A fitted model's guesses for known or invented materials:

| formula | space group | system | functional | remark | result |
|---|---|---|---|---|---|
| CaPbY4O8 | Imm2 | (100) surface | ML-r2SCAN meta-GGA | - | surface energy 1.0 J/m2 |
| V5Si2O3 | R-3m | neutral silicon vacancy (Vac_Si), in the silicon-rich limit | ML-DFT-LDA | - | formation energy 1.6 eV |
| Be on top of InAlP2(001) | - | - | ML-r2SCAN meta-GGA | - | interface energy 1.4 J/m² |
| beryllium selenide (BeSe) | F-43m | hydrogen in an interstitial position (H_i), growth conditions giving the lowest defect formation energy | ML-r2SCAN with HSE06 band edges | further charges may be stable | formation energy with Fermi level in mid gap 2.6 eV |
| niobium(III) oxide (Nb2O3) | P21/m | Nb–O exchange defect, charge: 0 | ML-r2SCAN meta-GGA | - | energy to exchange two nearby atoms 8.8 eV |
| CsTh4S5 | Pmmm | - | ML-r2SCAN+rVV10 | - | formation energy -2.0 eV/atom |
| MgHf3C2 | P63/mmc | - | ML-r2SCAN meta-GGA | - | phonon-limited resistivity at 300 K 33 μΩ cm |
| VN on top of diamond(111) | - | - | ML-r2SCAN with HSE06 band edges | this method failed a lab check | electron barrier 4.3 eV |
| Ce2V2O7 | P1 | - | ML-r2SCAN+U and HSE06 | - | electronic permittivity 5.4 |
| Ga0.0625Al0.9375N–In0.25Al0.625Ga0.125N heterointerface, coherently strained to (0001)-oriented GaN | - | - | ML-HSE06 with spin–orbit coupling | this method failed a lab check | electron barrier from the first layer into the second -1.3 eV |
| Co4IrPtGa5Al | P3m1 | - | ML-r2SCAN meta-GGA | - | predicted band gap 0.0 eV |
| Ti2AlN(0001) on top of FeSe2(001) | - | - | ML-r2SCAN+rVV10 | this method failed a lab check | work of separation 3.7 J/m² |
| HgAlTe | P-3m1 | - | ML-r2SCAN+rVV10 | - | bulk modulus 25 GPa |
| K2Mg3TlP3O12 | Cm | - | ML-r2SCAN meta-GGA | - | hole mass 5 m_e |
| Nb3Ga8Pt | P-3c1 | - | ML-r2SCAN meta-GGA | - | formation energy -0.3 eV/atom |
| Sc3Rh2In | P4/mmm | - | ML-r2SCAN meta-GGA | - | plasma frequency 4.0 eV |
| Tl2US3 | P21/m | - | ML-r2SCAN+rVV10 | - | formation energy -1.1 eV/atom |
| amorphous SiO2/HfO2 with an oxide layer of 50% Mg and 50% Lu, at 3.6×10¹⁴ cations/cm² | - | - | ML-r2SCAN meta-GGA | a learned potential made the glass; this method failed a lab check; the HfO2 is largely crystalline | threshold shift -0.28 V |
| TiAl(101) on Ga2O3(010) (β-gallia structure) | - | - | ML-r2SCAN+rVV10 | this method failed a lab check | work of separation 3.0 J/m² |
| C10H8Er2N4O14S | C2/c | (110) facet | ML-r2SCAN+rVV10 | - | surface energy 0.5 J/m2 |
| Mg2CdSb2 | Pccn | temperature: 300 K | ML-r2SCAN+rVV10 | - | isotopically pure lattice thermal conductivity 0.7 W/(m K) |
| largely disordered MgRu on an Al2O3 substrate | - | - | ML-r2SCAN meta-GGA | a learned potential made the glass | unrelaxed work of separation 3.3 J/m² |
| a-Si0.92Sc0.08O1.106N0.57 | - | - | an ML model of a learned potential | - | density 2.6 g/cm³ |
| LaPdInAl2 | I-4m2 | - | ML-r2SCAN meta-GGA | - | bulk modulus 86 GPa |
| Ni5Cu7 | P-3m1 | (21-30) facet | ML-r2SCAN meta-GGA | - | work function 4.7 eV |
| aluminum phosphide (AlP) | P-3m1 | (01-13) facet | ML-RPBE | - | adsorption energy of Cl by RPBE -0.6 eV |
| Fm-3m ScB12(100) on P-6m2 WC(11-20), fit 4 | - | - | ML-r2SCAN+rVV10 | this method failed a lab check | work of separation 4.7 J/m² |
| Mg2Cd3Se5 | I-4m2 | F on Se's site | an ML model of the study of a defect (r2SCAN+rVV10, against HSE06's band edges, with one trapped carrier's self-interaction removed) | further charges may be stable | defect's formation energy in mid-gap, under the growth that favours it 1.2 eV |
| MgCl2(0001)/CsS(101) heterointerface, coincidence cell 2 | - | - | ML-r2SCAN+rVV10 with HSE06 band edges | - | valence offset (film less substrate) -5.4 eV |
| AlSb0.5As0.5–Al0.3125Ga0.6875As0.9375Sb0.0625 heterointerface, coherently strained to (110)-oriented In0.2Ga0.8As | - | - | ML-HSE06 with spin–orbit coupling | this method failed a lab check | electron barrier from the first layer into the second 0.1 eV |
| amorphous 63.9TiO2-18.3Nb2O5-17.8MgO (mol%) | - | - | ML-r2SCAN meta-GGA | a learned potential made the glass | static dielectric constant 26 |
| K2FeF5 | Pnma | - | ML-HSE06 hybrid DFT | - | electronic permittivity 2.1 |